Output of a DFT surrogate (not simulated directly):

Within ML-r2SCAN, orthorhombic EuAuIn [Pnma] is found to have a degree of transport spin polarisation of -18 %.
Within ML-r2SCAN, orthorhombic CrCo₃B [Cmmm] is found to have a degree of transport spin polarisation of 27 %.
Within ML-r2SCAN, monoclinic Mo₂W₃Pt₃ [Pm] is found to have a degree of transport spin polarisation of 3 %.
Within ML-r2SCAN, monoclinic La₈AlCo₂ [C2/m] is found to have a degree of transport spin polarisation of 5 %.
Within ML-r2SCAN, cubic MnCo₃Ta [Pm-3m] is found to have a degree of transport spin polarisation of 82 %.
Within ML-r2SCAN, orthorhombic La₆GaFeAg₁₀ [Cmmm] is found to have a degree of transport spin polarisation of 1 %.
Within ML-r2SCAN, orthorhombic Ba₂Y₃Fe₁₅Te₂Au₃ [Fmm2] is found to have a degree of transport spin polarisation of 52 %.
Within ML-r2SCAN, tetragonal Ni₉AgAl₂ [P4/mmm] is found to have a degree of transport spin polarisation of 30 %.
Within ML-r2SCAN, tetragonal Mn₂FeS₂IrAl₂ [P-4m2] is found to have a degree of transport spin polarisation of 1 %.
monoclinic Y₈FeAl₂ [C2/m] was studied in ML-r2SCAN, where its degree of transport spin polarisation equals 8 %.
Au2Mn3Rh [P63/mmc] was studied in ML-r2SCAN, where its degree of transport spin polarisation equals 34 %.
Within ML-r2SCAN, tetragonal Mn₂FeSC [P4/mmm] is found to have a degree of transport spin polarisation of 10 %.
cubic FeScRhGa [F-43m] was studied in ML-r2SCAN, where its degree of transport spin polarisation equals 23 %.
tetragonal Y₄MnZn₃ [P4/mmm] was studied in ML-r2SCAN, where its degree of transport spin polarisation equals 20 %.
rhombohedral In₆GaFePd₂₄ [R-3m] was studied in ML-r2SCAN, where its degree of transport spin polarisation equals 24 %.
Within ML-r2SCAN, Y6Cu2Au [Immm] is found to have a degree of transport spin polarisation of -1 %.
MgTiCuIn [P4mm] was studied in ML-r2SCAN, where its degree of transport spin polarisation equals -19 %.
Within ML-r2SCAN+U, tetragonal BaGdHg₂O₅ [P4/mmm] is found to have a degree of transport spin polarisation of -6 %.
monoclinic MnVS₄ [P2/m] was studied in ML-r2SCAN+rVV10, where its degree of transport spin polarisation equals 81 %.
Within ML-r2SCAN, tetragonal MnCr₃ [I4/mmm] is found to have a degree of transport spin polarisation of 31 %.
Within ML-r2SCAN, orthorhombic Y₃CrB₇ [Cmcm] is found to have a degree of transport spin polarisation of 3 %.
tetragonal PuSe₂ [P4/nmm] was studied in ML-r2SCAN+rVV10, where its degree of transport spin polarisation equals -49 %.
Within ML-r2SCAN, orthorhombic Fe₅Rh₆Ga [Immm] is found to have a degree of transport spin polarisation of 76 %.
Within ML-r2SCAN, tetragonal Gd₉Ga₁₉Te₉Rh₂ [P-42m] is found to have a degree of transport spin polarisation of -1 %.